Machine-learning estimates for materials that may not exist (not simulated directly).

When the (01-15) surface of Li3Pt4Ga in R-3m is calculated with ML-r2SCAN meta-GGA, the electron work function is 3.94 eV.

When a (101)-oriented surface of AlNiTa in No. 74 is calculated with ML-r2SCAN meta-GGA, the electron work function is 4.29 eV.

We ran ML-r2SCAN meta-GGA on the (110) surface of BaCu2Sn2 in I4/mmm and found that its electron work function is 3.48 eV.

When a (113)-oriented surface of Ga7PdSr2 in No. 115 is calculated with ML-r2SCAN meta-GGA, the electron work function is 3.73 eV.

We ran ML-r2SCAN meta-GGA on a (2-1-16)-oriented surface of Ag6AlMg8 in No. 148 and found that its electron work function is 3.85 eV.

When a (041)-oriented surface of Co2Ni4Zr5 in No. 55 is calculated with ML-r2SCAN meta-GGA, the electron work function is 3.83 eV.

When a (001)-oriented surface of titanium disilicide in No. 63 is calculated with ML-r²SCAN+rVV10, the electron work function is 4.48 eV.

We ran ML-RPBE on a (301)-oriented surface of Ag4As in No. 87 and found that its electron work function is 4.30 eV.

When the (11-20) surface of TaNb2Ru3 in P-3m1 is calculated with ML-r2SCAN meta-GGA, the electron work function is 4.51 eV.

We ran ML-r2SCAN meta-GGA on a (111)-oriented surface of Ag6BiIn3P2 in No. 225 and found that its electron work function is 4.40 eV.

We ran ML-r2SCAN meta-GGA on a (0001)-oriented surface of Be2C5Zr4 in No. 164 and found that its electron work function is 4.08 eV.

We ran ML-r2SCAN meta-GGA on a (001)-oriented surface of BaMgPt in No. 129 and found that its electron work function is 2.11 eV.

When a (30-34)-oriented surface of N6V2W in No. 194 is calculated with ML-r2SCAN meta-GGA, the electron work function is 5.06 eV.

We ran ML-r²SCAN+rVV10 on a (010)-oriented surface of Ca2Ga5Ir3 in No. 72 and found that its electron work function is 3.89 eV.

We ran ML-r2SCAN meta-GGA on a (010)-oriented surface of Mn3Nb2S8 in No. 2 and found that its electron work function is 5.25 eV.

When a (112)-oriented surface of AlB4Co5 in No. 47 is calculated with ML-r2SCAN meta-GGA, the electron work function is 5.08 eV.